Output of a DFT surrogate for possibly hypothetical materials (not first-principles results)

## amorphous La₀.₅₈Si₀.₄₂O₁.₄₈₉N₀.₁₄₇
ML-HSE06 results
remark: a learned potential made the glass
estimated bandgap energy with band tails included: 4.82 eV

## antiperovskite CdNi₃N
ML-r2SCAN results
ρ(300 K): 40.4 μΩ cm

## V12WOs3 [Cmmm]
ML-r2SCAN results
bulk modulus B: 255 GPa

## TiAl(101) on Ga2O3(0001) (corundum structure)
ML-r²SCAN+rVV10 with HSE06 band edges results
n-SBH: 0.61 eV

## β-PbF₂ (111)/rhombohedral GaF₃ (011̄2) heterostructure
ML-r²SCAN+rVV10 with HSE06 band edges results
hole barrier from PbF₂ into GaF₃: 3.92 eV

## LaBiHfO6 [P312]
ML-HSE06 results
formation energy per atom: -2.47 eV per atom

## zirconium monoarsenide (101̄2) surface [P6₃/mmc]
ML-PBEsol results
surface energy σ: 1.50 J m-2

## titania [I4₁/amd], Ta-for-Ti substitution (TaTi), in the growth environment that most promotes this defect
ML-r²SCAN with HSE06 band edges results
remark: further charges may be stable
formation energy ΔEf with the Fermi level at the center of the bandgap: -1.63 eV

## Pmc21 AlGaN2(100) [wurtzite (11-20)] on Fm-3m ZnTe(100)
ML-r²SCAN+rVV10 with HSE06 band edges results
hole barrier from AlGaN₂ into ZnTe: -1.75 eV

## Ca₁₀Sr₃Ba₅O₁₈ [P4/nmm]
ML-r2SCAN results
hole eff. mass: 1.41 m_e

## tetragonal BaWO₄ (101)/SiO₂ (100) [P4₁2₁2] heterostructure, coincidence cell 2
ML-r²SCAN+rVV10 with HSE06 band edges results
hole barrier from BaWO₄ into SiO₂: 0.43 eV

## Pm-3m VRh3(111) on C2/m Ga4GeO8(001)
ML-r²SCAN+rVV10 results
remark: this method failed a lab check
work of separation: 2.23 J m-2